Estimated by a model fitted to DFT

{"formula": "P6422 TaSi2(0001) on P63mc CdS(0001)A", "xc": "ML-estimated r²SCAN+rVV10", "remark": "this method failed a lab check: work of separation", "separation work [J/m²]": 1.3}
{"formula": "trigonal SiTe2 (0001) on top of cubic V (111)", "xc": "ML-estimated r²SCAN+rVV10", "separation work [J/m²]": 3.6}
{"formula": "Pm-3m ZrRh3(100) on Pnnm InS(010)", "xc": "ML-estimated r²SCAN+rVV10", "remark": "this method failed a lab check: work of separation", "separation work [J/m²]": 2.9}
{"formula": "tetragonal BaWO4 (101) on top of rhombohedral KSmS2 (0001)", "xc": "ML-estimated r²SCAN+rVV10", "separation work [J/m²]": 0.7}
{"formula": "cubic RbH (110) on top of cubic BaSnO3 (100)", "xc": "ML-estimated r²SCAN+rVV10", "separation work [J/m²]": 1.8}
{"formula": "monoclinic SrBi2O4 (100) on top of cubic CdSe (110)", "xc": "ML-estimated r²SCAN+rVV10", "separation work [J/m²]": 0.4}
{"formula": "tetragonal MoO2 (100) on top of orthorhombic PtGe (001)", "xc": "ML-estimated r²SCAN+rVV10", "separation work [J/m²]": 0.9}
{"formula": "tetragonal Ba2ZrO4 (001) on top of rhombohedral KHoS2 (10-14)", "xc": "ML-estimated r²SCAN+rVV10", "separation work [J/m²]": 1.1}